Surrogate-model predictions

## Cs₂ZrCl₆(111)/ZnAl₂S₄(111) interface
surrogate r2SCAN+rVV10 results
work of separation: 0.6 J/m²